LaFe3Li2 (No. 194); ML-r²SCAN (remark: probably metallic, and in good metals electrons carry most of the heat); κL,min: 0.734 W/m-K
Sm3Y2Pt2Pb (No. 162); ML-r²SCAN (remark: probably metallic, and in good metals electrons carry most of the heat); κL,min: 0.400 W/m-K
Ti3GeO8 (No. 215); ML-r²SCAN; κL,min: 1.85 W/m-K
Zr2Ni2In (No. 1); ML-r²SCAN (remark: probably metallic, and in good metals electrons carry most of the heat); κL,min: 0.85 W/m-K
VCrGa (No. 12); ML-r²SCAN (remark: probably metallic, and in good metals electrons carry most of the heat); κL,min: 1.21 W/m-K
Eu2Ni4SbAs3 (Pmmn); ML-r²SCAN (remark: probably metallic, and in good metals electrons carry most of the heat); κL,min: 0.750 W/m-K
Y2ScInSe6 (No. 146); ML-r²SCAN; κL,min: 0.535 W/m-K
ZrCl (R-3m); ML-r2SCAN+rVV10 (remark: probably metallic, and in good metals electrons carry most of the heat); κL,min: 0.534 W/m-K